formula & space group & system & functional & remark & result \\
\hline
CaSi4Se8 & R-3m, rhombohedral & - & ML-r2SCAN meta-GGA & - & shear modulus of elasticity 16.3 GPa \\
Ti3CuGeMo4N4 & P-6m2, hexagonal & (0001) surface & ML-r2SCAN meta-GGA & - & workfunction 5.13 eV \\
SrAl2(P2O7)2 & P-1, triclinic & point defect v(O) & ML-r2SCAN with HSE06 band edges & further charges may be stable & trap level Et − Ev (1-/0) 6.66 eV \\
P2_1 HZO(001) [ferroelectric hafnia (100)] covered by Fm-3m cadmium fluoride (111) & - & - & ML-r2SCAN+rVV10 & this method failed a lab check & ideal work of separation (W_sep) 1.75 J m⁻² \\
CaYb7Fe4Ni28As16 & P4_2/mnm, tetragonal & - & ML-r2SCAN meta-GGA & - & shear modulus of elasticity 60 GPa \\
KFeSi3O8 & P-1, triclinic & - & ML-r2SCAN+U & - & shear modulus of elasticity 27.9 GPa \\
SeO2I & C2/m, monoclinic & - & ML-r2SCAN+rVV10 & - & formation energy per atom -0.36 eV per atom \\
spinel magnesium thioindate & - & point defect Al(Mg) & ML-HSE06 hybrid DFT & further charges may be stable & trap level Et − Ev (0/1+) 2.75 eV \\
interface of gallium antimonide with In0.5Ga0.5As0.875Sb0.125 on GaSb(110) & - & - & ML-HSE06 + SOC & this method failed a lab check & VBO (GaSb − In0.5Ga0.5As0.875Sb0.125) 0.36 eV \\
P2_13 cobalt monosilicide (111) on top of Fm-3m magnesium sulfide (100) & - & - & ML-r2SCAN+rVV10 with HSE06 band edges & this method failed a lab check & Schottky barrier height for electrons 1.46 eV \\
Al3Be/amorphous alumina & - & - & ML-r2SCAN meta-GGA & a learned potential made the glass; this method failed a lab check & effective work function 3.65 eV \\
Sr2Tb3At13 & Cmc2_1, orthorhombic & - & ML-r2SCAN+rVV10 & - & formation energy per atom -1.42 eV per atom \\
Bi15AuO8F32 & P1, triclinic & - & ML-r2SCAN+rVV10 & - & predicted bandgap energy 1.93 eV \\
CoTi3Br6 & R-3, rhombohedral & (0001) surface & ML-RPBE & - & DFT-RPBE adsorption energy E_ads of S -0.24 eV \\
Pb(111) on AlF3(01−12) (rhombohedral trifluoride structure) & - & - & ML-r2SCAN+rVV10 with HSE06 band edges & - & Schottky barrier height for electrons 1.34 eV \\
Cs2Th2As3 & P-3m1, trigonal & - & ML-r2SCAN meta-GGA & - & bulk modulus B0 25.9 GPa \\